# Learned estimates of DFT results

ML-r2SCAN gives ZnInF₃(112̄0) [P6₃/mmc, #194] a surface energy σ of 0.32 J m⁻².

ML-r2SCAN+rVV10 predicts that amorphous Ga₂₅.₇Zn₉.₄Si₅.₇O₅₉.₃ (remark: a learned potential made the glass) has a gravimetric density of 4.76 g/cm^3.

ML-HSE06 gives Er₂Al₃Si₂ [C2/m, #12] (remark: 4f levels left out) an estimated E_gap of 0.00 eV.

ML-r2SCAN predicts that Na₄Tb₂Zr₃S₁₁ [Pnma, #62] has a high-frequency dielectric constant ε_∞ (r2SCAN) of 6.00.

ML-r2SCAN+rVV10 gives Zn₇H₉AgCl₂N [C2/m, #12] an electron effective mass m* of 0.54 m0.

ML-HSE06 predicts that Mg_Ga in CdGaPS [R3m, #160] (remark: further charges may be stable) has a transition level ε(0/1-) measured from the VBM of 0.09 eV.

ML-r2SCAN, quasi-harmonic to first order gives CaCeO₃ [P2₁/c, #14] a mean linear thermal expansion coefficient at 300 K from r2SCAN of 9.7 ppm/°C.

ML-r2SCAN gives MgSc₄GeN₄ [C2, #5] an incompressibility of 153 GPa.

ML-r2SCAN gives Mg3ZnB2Sb2O12 [Pmm2] an effective hole mass of 5.0 m0.

an ML model of the study of adsorption in HSE06+D4 (starting from r2SCAN's structures) predicts that Y₂SnSe₂(100) [P4/nmm, #129] has a N adsorption energy (HSE06+D4) of 0.17 eV.

ML-r2SCAN+rVV10 with HSE06 band edges predicts that Li_Sr in SrLaSbTe [R3m, #160] (remark: further charges may be stable) has a transition level ε(0/1-) measured from the VBM of 0.01 eV.

ML-r2SCAN+rVV10 predicts that amorphous Si₁₉.₁B₆.₇Al₆Zr₃.₅O₆₄.₅ (remark: a learned potential made the glass) has a ΔE_form of -2.97 eV atom⁻¹.

ML-r2SCAN predicts that amorphous Ta–Si–La–O–N (15.3 at.% Ta, 12.4 at.% Si, 8.8 at.% La, 38.1 at.% O and 25.4 at.% N) (remark: a learned potential made the glass) has an energy of formation per atom of -2.33 eV atom⁻¹.

ML-r2SCAN+rVV10 gives CuPd(110)/Mo₅Si₃(101) (remark: this method failed a lab check) an interface separation energy of 3.85 J m⁻².

ML-r2SCAN gives the (211) surface of Pb15PtSe32 [I4] a surface energy σ of 0.28 J m⁻².

ML-r2SCAN gives neutral V_Se in PbTaSe₃ [Pm3̄m, #221] (Se-rich limit) an E_form of 1.64 eV.

ML-r2SCAN predicts that KAg₃Cd₂ [Cmcm, #63] has an estimated E_gap of 0.00 eV.

ML-r2SCAN+U predicts that Sr₃Fe₂O₅Cl₂ [I4/mmm, #139] (absolute temperature 300 K) has a κ_L (isotopically pure) of 3.08 W m⁻¹ K⁻¹.

ML-r2SCAN predicts that Y6AgP2Se3 [C2/m] has an estimated E_gap of 0.00 eV.

ML-r2SCAN predicts that TiTa₃Fe₂(010) [Cmmm, #65] has a WF of 4.50 eV.

ML-r2SCAN predicts that LaGa₂GeSi [I4mm, #107] has an ω_p of 5.48 eV.

ML-HSE06 predicts that CsCdIrBr₆ [P312, #149] has an estimated E_gap of 3.42 eV.

ML-r2SCAN+rVV10 with HSE06 band edges gives N_O in ZnCr₂O₄ [P2₁/c, #14] (remark: further charges may be stable) a transition level ε(0/1-) measured from the VBM of 1.61 eV.

an ML model of a learned potential predicts that amorphous Mg–Si–O–N (29.3 at.% Mg, 16.5 at.% Si, 37.9 at.% O and 16.3 at.% N) has a specific mass of 2.85 g/cm^3.

ML-r2SCAN gives amorphous Si–Ti–O–N (32.2 at.% Si, 3.6 at.% Ti, 49.4 at.% O and 14.8 at.% N) (remark: a learned potential made the glass) an energy of formation per atom of -2.42 eV atom⁻¹.

ML-r2SCAN gives amorphous Zr75Bi16Te9 oxide (remark: a learned potential made the glass) a static relative permittivity of 23.4.

ML-r2SCAN0 gives La(IO₃)₂·H₂O [P2₁/c, #14] (remark: without LO-TO splitting) an ω_max(Γ) of 3705 1/cm.

ML-r2SCAN+rVV10 predicts that Mg₃Ag₂(103) [I4/mmm, #139] has a surface energy σ of 1.09 J m⁻².

ML-DD-r2SCANH gives K2LiAlP2 [Ibam] an estimated E_gap of 3.16 eV.

ML-r2SCAN predicts that Sr₃Ca₄(001) [Pmna, #53] has a WF of 2.67 eV.

ML-r2SCAN+rVV10 with HSE06 band edges gives C2/m AlNbO4(001) on Cmcm InPO4(011) a valence band offset of AlNbO₄ with respect to InPO₄ of 0.00 eV.

ML-r2SCAN+rVV10 gives Al₄N₂Te₃ [P2₁/c, #14] (temperature: 300) an isotopically pure average lattice thermal conductivity at 300 K (r2SCAN, BTE) of 6.7 W m⁻¹ K⁻¹.